1. ScW₂Sn₂N (space group No. 38): ML-r²SCAN electrical resistivity at 300 K 38.2 μΩ-cm
2. K₂Pt₂Si (space group No. 71): ML-r²SCAN electrical resistivity at 300 K 21.8 μΩ-cm
3. YMg₁₁AlNi₃Ru₇ (space group No. 5): ML-r²SCAN electrical resistivity at 300 K 48 μΩ-cm
4. Co₂Sm₃H (space group No. 4): ML-r²SCAN electrical resistivity at 300 K 130 μΩ-cm
5. Hf2VSiTe2 (space group P-4m2): ML-r²SCAN electrical resistivity at 300 K 30.5 μΩ-cm
6. ScFe₄Mg₈ (space group No. 139): ML-GGA-PBEsol electrical resistivity at 300 K 30.2 μΩ-cm
7. Sr₅Pt₂ (space group No. 15): ML-r²SCAN electrical resistivity at 300 K 52 μΩ-cm
8. Sc₂Si₁₁Rh₁₉ (space group No. 111): ML-r²SCAN electrical resistivity at 300 K 56 μΩ-cm
9. SrMgIn₃ (space group No. 119): ML-GGA-PBEsol electrical resistivity at 300 K 18.0 μΩ-cm
10. Ba₈Cu₇Au (space group No. 62): ML-r²SCAN electrical resistivity at 300 K 96 μΩ-cm
11. ZnGaIr (space group No. 156): ML-r²SCAN electrical resistivity at 300 K 16.9 μΩ-cm
12. Mo₂RhB₂ (space group No. 71): ML-r²SCAN electrical resistivity at 300 K 27.1 μΩ-cm
13. Hf₂Ni₃Si₅ (space group No. 72): ML-GGA-PBEsol electrical resistivity at 300 K 29.3 μΩ-cm
14. Sn₅As₆ (space group No. 166): ML-r²SCAN electrical resistivity at 300 K 27.9 μΩ-cm
15. LaCe₇N₈ (space group No. 5): ML-r²SCAN electrical resistivity at 300 K 58 μΩ-cm
16. V₄Ru₄Rh₅ (space group No. 87): ML-GGA-PBEsol electrical resistivity at 300 K 40.5 μΩ-cm
17. Ca₃Cu₂In₄ (space group No. 12): ML-r²SCAN electrical resistivity at 300 K 28.2 μΩ-cm
18. Zr₆OI₂ (space group No. 58): ML-r²SCAN electrical resistivity at 300 K 156 μΩ-cm
19. La₆Zn₂InFe₆N₄ (space group No. 38): ML-r²SCAN electrical resistivity at 300 K 148 μΩ-cm
20. ordered Ba₀.₅Sr₀.₅Cr₂As₂ (space group No. 139): ML-GGA-PBEsol electrical resistivity at 300 K 79 μΩ-cm
21. Ca₉Mn₂Nb₄Zn₁₂Si₁₂ (space group No. 12): ML-GGA-PBEsol electrical resistivity at 300 K 121 μΩ-cm
22. ReRh3Be16Zn4 (space group P-43m): ML-r²SCAN electrical resistivity at 300 K 26.0 μΩ-cm
23. Nb₈GaC₄ (space group No. 183): ML-GGA-PBEsol electrical resistivity at 300 K 72 μΩ-cm
24. BaSi₂HgPd₅ (space group No. 141): ML-r²SCAN electrical resistivity at 300 K 27.6 μΩ-cm